compound; symmetry; theory; result
Pt9TiGe2; No. 123; ML-DFT (r2SCAN); ħω_p 2.1 eV
ZrSi8Ge7Pd16; No. 139; ML-DFT (r2SCAN); intraband plasma energy at the r2SCAN level 3.7 eV
Y4Rh7Ga6; Im-3m; ML-DFT (r2SCAN); ħω_p 3.0 eV
Y5Sn; Cm; ML-DFT (r2SCAN); ħω_p 1.6 eV